ML-DD-r2SCANH with spin-orbit coupling gives monoclinic Cs4Te2Se3S (space group Pm) a predicted VBM–CBM gap of 2.07 eV.
ML-DFT-r2SCAN gives the ZnO(000-1)–ScPd3 interface an interfacial energy of -1.15 J m⁻².
ML-r2SCAN+U predicts that InCrSbO6 (space group P42nm) has an electron effective mass m* of 10.1 mₑ.
ML-DFT-r2SCAN predicts that hexagonal ZrPt2 (space group P6/mmm) has a ρ(300 K) of 19.8 μΩ-cm.
ML-DFT-r2SCAN predicts that Be in Cu at 500 K has a Gibbs energy of GB segregation of -0.41 eV.
ML-r2SCAN with HSE06 band edges predicts that a substitutional Ru impurity at the Ge site (Ru_Ge) in monoclinic Cu2CdGeSe2S2 (space group C2) (remark: further charges may be stable) has a trap level Et − Ev (-/0) of 1.00 eV.
ML-r2SCAN+rVV10 with HSE06 band edges gives monolayer ZrSe2 contacted by Rh(111) (remark: this method failed a lab check) a φBn of 0.41 eV.
ML-r2SCAN+rVV10 gives monoclinic VNiTe3Mo (space group Cm) a ΔEf of -0.30 eV per atom.
ML-r2SCAN+rVV10 with HSE06 band edges gives monolayer TiS3 contacted by W(100) (remark: this method failed a lab check) a φBn of -0.04 eV.
ML-DFT-r2SCAN gives triclinic LaCuW2O8 (space group P-1) a shear modulus G of 38.7 GPa.
ML-DFT-r2SCAN gives tetragonal Cd2GeSiP4 (space group I-4) a static dielectric constant ε0 of 12.5.
ML-DFT-r2SCAN predicts that the (001) triclinic Sb4OSe3At4 surface (space group P1) has a surface energy per unit area of 0.06 J m⁻².